Output of a DFT surrogate for possibly hypothetical materials (not first-principles results).

La₅Gd₃O₁₂ in Fddd; ML-DFT-r2SCAN; incompressibility 120 GPa
Sc2VAuN in P4/mmm; ML-DFT-r2SCAN; incompressibility 146 GPa
Be₄Ge₅As₆Po in F4̄3m, neutral vacant germanium site, Ge-rich conditions; ML-DFT-r2SCAN; formation enthalpy 1.9 eV
a-Te₀.₄₅Si₀.₄₂Ga₀.₁₃; ML-DFT-r2SCAN (remark: a learned potential made the glass); static dielectric constant 14
Ru(112̄0)/ML GeS contact; ML-r2SCAN+rVV10; unrelaxed work of adhesion 4.9 J/m^2
GaBAs2 in I-42d, temperature: 300; ML-DFT-r2SCAN; κL (avg., isotopically pure, 300 K, r2SCAN-BTE) 52 W m-1 K-1
Mn₂Si(Pa₂O₇)₂ in C2/c; ML-DFT-HSE06; ε∞ 4.3
CsMo₂Se₂S₆ in R3̄m; ML-DFT-HSE06; ε∞ 6.7
Mn₂TiO₆ in P3̄1m; ML-r2SCAN+U and HSE06; static dielectric constant ε0 44
a-Te₀.₈₈As₀.₁₂; ML-r2SCAN+D3 (remark: a learned potential made the glass); E_form 0.1 eV/atom
NaNiVO₄ in P4₁22, nickel-on-vanadium antisite defect, defect formation energy minimized over growth conditions; ML-r2SCAN with HSE06 band edges (remark: further charges may be stable); formation energy with the Fermi level at midgap 2.7 eV
Li₃Ca₁₆Al₉Ge₁₅ in P1, (100) surface, from the bulk band edges; ML-DFT-HSE06; IP 3.3 eV